In<sub>2</sub>O<sub>3</sub>(0001) (corundum type) covered by Fe(110); ML-r2SCAN+rVV10 with HSE06 band edges; n-SBH -0.62 eV
TiO<sub>2</sub>(110) (rutile type) covered by Pd(111); ML-r2SCAN+rVV10 with HSE06 band edges; n-SBH 0.70 eV
orthorhombic perovskite-structured LaInO<sub>3</sub>(100) covered by CuAu(101); ML-r2SCAN+rVV10 with HSE06 band edges; n-SBH 1.82 eV
SrO-terminated cubic perovskite-structured SrTiO<sub>3</sub>(001) covered by Ir(111); ML-r2SCAN+rVV10 with HSE06 band edges; n-SBH 1.84 eV
Ag(001) on Nb2O5(100) (B-type pentoxide structure); ML-r2SCAN+rVV10 with HSE06 band edges; n-SBH 0.27 eV
fluorite-structured BaF<sub>2</sub>(111) covered by TiN(001); ML-r2SCAN+rVV10 with HSE06 band edges; n-SBH 1.71 eV
B-type pentoxide-structured Ta<sub>2</sub>O<sub>5</sub>(100) covered by CuPd(110); ML-r2SCAN+rVV10 with HSE06 band edges; n-SBH 0.86 eV
CoAl(110) on LiCl(001) (rock salt structure); ML-r2SCAN+rVV10 with HSE06 band edges; n-SBH 4.10 eV